AuSb2 in contact with 3C-SiC (100) was studied in ML-r2SCAN with HSE06 band edges (remark: this method failed a lab check), where its electron barrier equals 0.39 eV.